Crystal	Symmetry	Functional	Static εr
rhombohedral NpHO	R3̄m, rhombohedral	ML-DFT (r2SCAN)	17.6
CaBPO5	P3121	ML-DFT (r2SCAN)	8.7
trigonal Ga₂AsPO₆	P3̄c1, trigonal	ML-DFT (r2SCAN)	7.7
trigonal SrY₆Si₃B₆O₂₄F₂	P3m1, trigonal	ML-DFT (r2SCAN)	10.1
trigonal NaAgAl₂O₄	P3̄m1, trigonal	ML-r²SCANh	8.8
monoclinic GaN₂	P2₁/c, monoclinic	ML-r²SCAN and r²SCAN+rVV10	8.3
tetragonal CdTaMoO₆	P4₂nm, tetragonal	ML-r²SCAN+U and HSE06	59.1
trigonal ordered Rb₀.₅K₀.₅ZnAs	P3̄m1, trigonal	ML-r²SCAN+rVV10	12.2
orthorhombic SrZnOTe	Cmc2₁, orthorhombic	ML-r²SCANh	10.5
cubic ordered In₀.₇₅Al₀.₂₅Sb	P4̄3m, cubic	ML-HSEsol	14.2
monoclinic SnPb₂Se₄	C2/c, monoclinic	ML-r²SCAN and r²SCAN+rVV10	34.3
ScInTe3	Cmc21	ML-r²SCAN and r²SCAN+rVV10	14.9
LiMgAlP2	I-4	ML-DFT (r2SCAN)	10.6
orthorhombic MnNb₂O₆	Pmn2₁, orthorhombic	ML-r²SCANh	42.1
Li2CoAlO4	C2/m	ML-DFT (r2SCAN)	10.9
tetragonal CuSbI	P4₁, tetragonal	ML-DFT (r2SCAN)	12.0